Within ML-DFT (r2SCAN), Ba(IO₃)₂ (barium iodate) (Pa-3) is found to have an effective mass of holes of 7 m₀.

Mg(BrO₃)₂·2H₂O (P2₁/c) was studied in ML-r2SCAN+rVV10, where its effective mass of holes equals 7 m₀.

Within ML-HSE06 with spin-orbit coupling where it matters, averaged at 300 K, over all directions, C23H14N2 (P21) is found to have a HSE06 mean hole effective mass m_h* of 6 m₀.

Within ML-r2SCAN, averaged at 300 K, over all directions, Ca₂HfS₄ (Cmmm) is found to have an avg. m_h* of 0.8 m₀.